Estimates, from a fitted model

# ML-estimated band gap [eV]; ML-estimated static dielectric constant ε(0); ML-estimated incompressibility [gigapascals]
RbSrCo2I3Cl4 3.00 6.3 16.2
DyYbO3 4.40 20.0 156
CaGdCuSe3 1.99 15.4 54
V2Ge4S6O21 2.95 7.9 26.6
CdEuS4Si 2.64 10.1 46.4
LaCrSe2O (Pnma) 1.03 19.4 89
Li4CdSi2S6 (C2) 3.62 8.2 42.0
Zr2TaAsS5 0.53 33.3 53